Estimated by a model fitted to DFT

compound & space group & system & method & result \\
\hline
zinc-blende CdTe & - & C interstitial in charge state 0 & ML-estimated r2SCAN & migration barrier 0.73 eV \\
Si & Fd-3m & Ag(Si) diffusing via V(Si) [+1], diamond-cubic & ML-HSE06 & diffusion barrier 1.38 eV \\
4H-SiC & - & Cu_i with charge 0 & surrogate r2SCAN & kinetic barrier to long-range diffusion 1.21 eV \\
zincblende boron arsenide & - & vanadium diffusing interstitially, charge state +2 & ML-predicted HSE06 hybrid DFT & migration barrier 2.78 eV \\
BeO & - & mobile interstitial P with charge +5, wurtzite & surrogate r2SCAN & diffusion barrier 3.56 eV \\
diamond & - & Au_C bound to a nearest-neighbour C vacancy carrying total charge +1 & ML-HSE06 & kinetic barrier to long-range diffusion 8.57 eV \\
TiSi2 & - & Bi_Si + V_Si complex, C54 & ML-estimated r2SCAN & migration energy 1.49 eV \\
Sc2O3 & - & interstitial Cu with charge +2, bixbyite & ML-predicted HSE06 & migration energy 1.1 eV \\
rhombohedral LiTaO3 & - & Hf interstitial with charge +2 & surrogate r2SCAN & diffusion barrier 2.26 eV \\
ZrO2 & - & Ru atom at an interstitial site carrying total charge 0, monoclinic & estimated HSE06 & energy barrier for diffusion (excluding formation) 2.57 eV \\
SnO2 & P42/mnm & Te migration by the vacancy mechanism, rutile, on O's site, paired with a vacancy of O, charge +2 & ML-estimated HSE06 & migration barrier 2.69 eV \\
zinc-blende GaP & - & O_P with a neighbouring V_P carrying total charge -2 & ML-r2SCAN & activation energy for migration 2.95 eV \\